Machine-learning estimates for real and hypothetical materials (not calculations).

We ran ML-r²SCAN+rVV10 on Bi(0001) on OsO2(101) (rutile structure) (remark: this method failed a lab check) and found that its work of separation is 0.78 J/m².

When interstitial O in CaGeO3 [P212121] is calculated with ML-r²SCAN with HSE06 band edges (remark: further charges may be stable), the transition level above valence band (0/-1) is 2.97 eV.

We ran ML-r²SCAN on trigonal Sr6La3Ga2IrV6O27 [P-31m] and found that its estimated band gap is 0.45 eV.

We ran ML-r²SCAN+rVV10 with HSE06 band edges on tetragonal Cs2HgO2(001) grown on hexagonal GaS(0001) and found that its valence offset (film less substrate) is 1.44 eV.

When fluorine on the oxygen site (FO) in triclinic WO3 (tungsten oxide) [P-1] is calculated with ML-r²SCAN with HSE06 band edges (remark: further charges may be stable), the transition level above valence band (+1/0) is 2.93 eV.

We ran ML-r²SCAN with hybrid band edges on a-Nb0.8Ge0.2O1.46N0.63 on top of 4H-SiC (remark: a learned potential made the glass; this method failed a lab check) and found that its electron barrier is -0.54 eV.

We ran ML-r²SCAN+rVV10 on orthorhombic SrCaMgAsP [Cmc2_1] and found that its energy of formation is -1.29 eV per atom.

When bromine on the sulfur site (BrS) in monoclinic Ba2P2S6 [P2_1/c] is calculated with ML-r²SCAN+rVV10 with HSE06 band edges (remark: further charges may be stable), the transition level above valence band (+1/0) is 2.14 eV.

We ran ML-r²SCAN+rVV10 on monolayer PdSe2 on Zn(0001) and found that its unrelaxed work of separation is 0.54 J/m².

We ran ML-r²SCAN on a-Sn0.41Ga0.38Si0.21O1.81 (remark: a learned potential made the glass) and found that its static dielectric constant is 10.9.

We ran ML-r²SCAN+U+rVV10 on hexagonal K8Mn2Br9Cl3 [P6_3mc] and found that its estimated band gap is 4.30 eV.

We ran ML-HSE06 on the (20-3) monoclinic SrSc2Si3O10 surface [P2_1/m] (from the bulk band edges) and found that its ionization potential is 8.31 eV.

We ran ML-r²SCAN on trigonal Cu5Au25Se3S2 [P312] and found that its bulk modulus is 112 GPa.

When monoclinic Ba3Cr2WO9 (barium chromium tungsten oxide) [Cc] is calculated with ML-r²SCAN, quasi-harmonic to first order, the mean linear thermal expansion at 300 K by r2SCAN is 9.5 10⁻⁶/K.

When a crystalline NbTaN2 gate on a-ZrO2 is calculated with ML-r²SCAN (remark: a learned potential made the glass), the unrelaxed work of separation is 2.14 J/m².

When iodine on the oxygen site (IO) in tetragonal BaLa2PdO5 (barium lanthanum palladium oxide) [P4/mbm] is calculated with ML-HSE06 (remark: further charges may be stable), the transition level above valence band (+1/0) is 2.89 eV.